Estimates for ideal, clean interfaces

[ML-estimated r²SCAN+rVV10] DyH2(111) deposited on HgIn(01-12): work of separation = 1.5 J/m²
[ML-estimated r²SCAN+rVV10] Nb5B6(010) deposited on CsBr(110) (remark: this method failed a lab check: work of separation): work of separation = 0.6 J/m²
[ML-estimated r²SCAN+rVV10] Bi(01-12) deposited on Hf(10-10): work of separation = 2.5 J/m²
[ML-estimated r²SCAN+rVV10] ZrSi(010) deposited on TiSi2(111) [Fddd]: work of separation = 2.3 J/m²
[ML-estimated r²SCAN+rVV10] SiS2(010) deposited on MoSe2(0001): work of separation = 0.2 J/m²
[ML-estimated r²SCAN+rVV10] ScTe(10-10) deposited on HgPo(110): work of separation = 0.9 J/m²
[ML-estimated r²SCAN+rVV10] TiSe2(0001) deposited on BaF2(110) (remark: this method failed a lab check: work of separation): work of separation = 0.3 J/m²
[ML-estimated r²SCAN+rVV10] BaCu2Se2(101) deposited on BaBr2(001): work of separation = 0.6 J/m²
[ML-estimated r²SCAN+rVV10] VRh3(100) deposited on SrAl4O7(110) (remark: this method failed a lab check: work of separation): work of separation = 2.1 J/m²
[ML-estimated r²SCAN+rVV10] Pd(100) deposited on GaAs(100) (remark: this method failed a lab check: work of separation): work of separation = 3.4 J/m²
[ML-estimated r²SCAN+rVV10] AcH2(111) deposited on Bi2Ir2O7(111): work of separation = 3.8 J/m²
[ML-estimated r²SCAN+rVV10] ScSe(100) deposited on ZnAl2Se4(100) (remark: this method failed a lab check: work of separation): work of separation = 0.6 J/m²
[ML-estimated r²SCAN+rVV10] V-terminated VB2(0001)/Ag(111) interface (remark: this method has passed no lab check, and failed one on pairs that react): work of separation = 3.3 J/m²
[ML-estimated r²SCAN+rVV10] Fm-3m Rh(111) on P3121 BiPO4(0001) (remark: this method failed a lab check: work of separation): work of separation = 1.1 J/m²
[ML-estimated r²SCAN+rVV10] Fdd2 Ag2O3(010) on P63mc ZnO(11-20): work of separation = 1.6 J/m²
[ML-estimated r²SCAN+rVV10] TaS3(10-1) deposited on BAs(110) (remark: this method failed a lab check: work of separation): work of separation = 0.4 J/m²
[ML-estimated r²SCAN+rVV10] ZrW2(100) deposited on Nb3Sn(110): work of separation = 5.8 J/m²
[ML-estimated r²SCAN+rVV10] TiH2(101) deposited on Mo5Si3(101): work of separation = 3 J/m²
[ML-estimated r²SCAN+rVV10] Pnnm CuSe2(001) on Pnma Nb2C(100): work of separation = 3.5 J/m²
[ML-estimated r²SCAN+rVV10] TiAl(101) on CaO(110) (rock salt structure) (remark: this method failed a lab check: a work of adhesion's change between two substrates): work of separation = 2.3 J/m²
[ML-estimated r²SCAN+rVV10] Li(110) deposited on tetragonal GeO2(100) (remark: this method failed a lab check: work of separation): work of separation = 1.7 J/m²
[ML-estimated r²SCAN+rVV10] Pd(111) deposited on Hf3AlN(021): work of separation = 5.2 J/m²
[ML-estimated r²SCAN+rVV10] YbHg(111) deposited on SrSb2O6(11-20) (remark: this method failed a lab check: work of separation): work of separation = 2.7 J/m²
[ML-estimated r²SCAN+rVV10] tetragonal MoO2(100) deposited on Hf3Ge2(110): work of separation = 3.8 J/m²
[ML-estimated r²SCAN+rVV10] Zr(10-11) deposited on Ir(111): work of separation = 5.7 J/m²
[ML-estimated r²SCAN+rVV10] Im-3m Cs(110) on F-43m YNiSb(110) (remark: this method failed a lab check: work of separation): work of separation = 0.8 J/m²
[ML-estimated r²SCAN+rVV10] Rh(110) deposited on hexagonal CdSe(10-10) (remark: this method failed a lab check: work of separation): work of separation = 2 J/m²
[ML-estimated r²SCAN+rVV10] Cmcm NiB(111) on P4/nmm BiOBr(001) (remark: this method failed a lab check: work of separation): work of separation = 0.3 J/m²
[ML-estimated r²SCAN+rVV10] Mg(10-11) deposited on cubic NbN(100): work of separation = 1.8 J/m²
[ML-estimated r²SCAN+rVV10] P2/c GdTaO4(010) on C2/c GdNbO4(010): work of separation = 2 J/m²
[ML-estimated r²SCAN+rVV10] Ba3SnO(110) deposited on Cu(111): work of separation = 1.2 J/m²
[ML-estimated r²SCAN+rVV10] Li(110) on YAlO3(001) (orthorhombic perovskite structure) (remark: this method failed a lab check: a work of adhesion's change between two substrates): work of separation = 1.3 J/m²